Task: estimate the ML-r²SCAN+rVV10 result for MgIn15Bi4 (P4/mmm).
Answer: modulus of elasticity in shear 6.1 GPa

Task: estimate the ML-r2SCAN result for SmTl (Pm-3m, cubic).
Answer: modulus of elasticity in shear 18.6 GPa

Q: What does ML-r²SCAN+rVV10 give for Y₈As₄S₃ (C2/m, monoclinic)?
A: The modulus of elasticity in shear is 53 GPa.

Q: What does ML-r2SCAN give for Y₆Ni₂Pt (P-62m, hexagonal)?
A: The modulus of elasticity in shear is 16.5 GPa.

Task: estimate the ML-r2SCAN result for Ta₄As₃ (I-43d, cubic).
Answer: modulus of elasticity in shear 74 GPa

Task: estimate the ML-r2SCAN result for BaSr₃Sc₂Sn₂Pt (I4/mmm, tetragonal).
Answer: modulus of elasticity in shear 23.2 GPa

Q: What does ML-r2SCAN give for Ca₂Te₅Cl₂ (Cmcm, orthorhombic)?
A: The modulus of elasticity in shear is 13.5 GPa.

Task: estimate the ML-r2SCAN result for BaPdCuIn (R3m, rhombohedral).
Answer: modulus of elasticity in shear 18.8 GPa